compound; symmetry; system; functional; remark; result
Hf2Pd2InSb; I-42d, tetragonal; In monovacancy; ML-r2SCAN with HSE06 band edges; further charges may be stable; (0/-) thermodynamic transition level above the valence band edge 0.4 eV
LuGaN2; P3m1, trigonal; -; ML-r2SCAN; -; estimated energy band gap 1.7 eV
RbY2BiAl2Ti2O12; Cm, monoclinic; -; ML-r2SCAN; -; G-modulus 85 GPa
MgTa2O6(100) [P42/mnm] on BP(100) [F-43m]; -; -; ML-r2SCAN+rVV10 with HSE06 band edges; -; valence-band edge of MgTa2O6 above that of BP -3.4 eV
MgAgPd5Se3; P4/mmm, tetragonal; -; ML-r2SCAN; -; ρ(300 K) 64 μΩ-cm
BeSi2S; R3m, rhombohedral; (20-25) facet; ML-r2SCAN+rVV10; -; γ_surf 1.2 J m-2
Ba2Nb5O9(001) [P4/mmm]/SrMg2As2(0001) [P-3m1] stack, lattice match 2; -; -; ML-r2SCAN+rVV10; this method failed a lab check; work of interfacial separation 1.2 J m-2
Na4CuAuP2; C2/m, monoclinic; (20-1) facet; ML-r2SCAN; -; adsorption energy E_ads of O at the r2SCAN level 0.3 eV
GeO2; P42/mnm, tetragonal; O monovacancy; ML-r2SCAN; further charges may be stable; (+/0) thermodynamic transition level above the valence band edge 2.5 eV
PbAl2S4; Cccm; at 300 K; ML-r2SCAN; -; isotope-pure lattice thermal conductivity (LTC) 1.3 W/(m K)
BaIF; P4/nmm, tetragonal; (001) facet; ML-r2SCAN; -; E_vac − E_VBM 7.0 eV
Cr; Im-3m; dilute Y solute; ML-r2SCAN; -; heat of solution with respect to the pure elemental solute 3.2 eV
KMgP3O9; P-6c2, hexagonal; -; ML-HSE06; -; optical dielectric constant 2.3
Nb5Sb4 on top of InAlAs2(110); -; -; ML-r2SCAN; -; energy per unit interface area 0.9 J m-2
amorphous Zn0.54Si0.3Al0.16O1.38; -; -; ML-r2SCAN+rVV10; a learned potential made the glass; Young's modulus (Y) 87 GPa
Cu2WS4(001) [I-42m]/SrNb4O6(001) [P4/mmm] stack; -; -; ML-r2SCAN+rVV10; this method failed a lab check; work of interfacial separation 0.9 J m-2
amorphous Nb22Se33Te26Zn19; -; -; ML-r2SCAN with HSE06's shift; "a learned potential made the glass; this method failed a lab check"; estimated E_Tauc 1.4 eV
amorphous Ge0.75Al0.25O1.875; -; -; an ML model of a learned potential; -; mass density 3.2 g/cc
CdS(111)A [F-43m] on C(111) [Fd-3m]; -; -; ML-r2SCAN+rVV10 with HSE06 band edges; -; valence-band edge of CdS above that of C 0.3 eV
PbH4V2O8; P-1, triclinic; (1-10) facet, from the bulk band edges; ML-HSE06; -; E_vac − E_VBM 7.7 eV
RbYCdS3; Cmcm, orthorhombic; Rb vacancy diffusion, ion charge: 2, path: the easiest; ML-r2SCAN on a learned potential's paths; -; barrier height for migration 0.9 eV
Sr2ScSbO6; P3m1, trigonal; neutral Sb monovacancy, Sb-rich chemical potentials; ML-r2SCAN+rVV10; -; energy of formation 11.5 eV
AgAsS2O8; R-3; -; ML-HSE06; -; estimated energy band gap 5.0 eV
amorphous B73Si14Li13 oxide; -; -; ML-r2SCAN; a learned potential made the glass; static k value 4.2
AuGa on top of 4H-SiC(0001); -; -; ML-r2SCAN; -; energy per unit interface area 1.6 J m-2
arsenene monolayer/CoSi2(111) interface; -; -; ML-r2SCAN+rVV10; -; work of separation without relaxation 0.8 J m-2
amorphous B32Fe53Si15; -; -; ML-r2SCAN; "a learned potential made the glass; the modulus is about 15% above a fully relaxed glass's"; Young's modulus (Y) 211 GPa
TlV3O8; Cmcm, orthorhombic; at T = 300 K; ML-r2SCAN; -; isotope-pure lattice thermal conductivity (LTC) 1.5 W/(m K)
interface between Zr3Y and amorphous HfO2, with 2 O/nm² at the interface; -; -; ML-r2SCAN; a learned potential made the glass; ideal work of separation with unrelaxed surfaces 3.8 J m-2
Pm2Lu2V6O21; P1, triclinic; -; ML-r2SCAN; -; conduction-band effective mass 5 m0
NaTl2AsCl6; P21/c; (10-1) surface; an ML model of the study of adsorption in HSE06+D4 (starting from r2SCAN's structures); -; energy of adsorption of NH3 from the D4-corrected HSE06 hybrid functional -0.8 eV
interface of SiGe (40.625% Ge) with SiGe (50% Ge), strained to Si0.75Ge0.25 (110); -; -; ML-HSE06+SOC; this method failed a lab check; conduction-band edge of Si0.5Ge0.5 above that of Si0.59375Ge0.40625 0.0 eV